Q: What does ML-HSE06 with spin–orbit coupling give for an Al0.0625Ga0.9375As0.8125P0.1875/ZnxCd1−xS (x = 0.75) heterostructure on InP(001) (remark: this method failed a lab check)?
A: The electron barrier from the first layer into the second is 0.1 eV.

Q: What does ML-DFT (PBEsol) give for a (11-1) slab of Ta3AlSi5 (space group C2)?
A: The surface energy is 2.4 J/m2.

Task: estimate the ML-r2SCAN+rVV10 result for RbAg2Te2 (space group I4/mmm).
Answer: formation energy -0.5 eV/atom

Q: What does ML-DFT (r2SCAN) give for the interchange of one Co atom and one Pt atom in CoPt (space group P4/mmm) (charge: 0)?
A: The energy to exchange two nearby atoms is 0.6 eV.

Q: What does an ML model of the study of adsorption in HSE06 (starting from r2SCAN's structures) give for a (001) slab of Mn3V8Ga2Ir3 (space group C2/m)?
A: The adsorption energy of O by HSE06 is -1.3 eV.

Task: estimate the ML model of a learned potential result for amorphous Ge0.95La0.05Ox.
Answer: density 3.3 g/cm³

Q: What does ML-DFT (r2SCAN) give for dibismuth trimolybdenum dodecaoxide (Bi2Mo3O12) (space group C2/c)?
A: The formation energy is -1.9 eV/atom.

Q: What does ML-r2SCAN on a learned potential's paths give for Au vacancy diffusion in Zn2Ni2TeAs3Au (space group P-3m1) (path: the easiest)?
A: The migration barrier is 0.8 eV.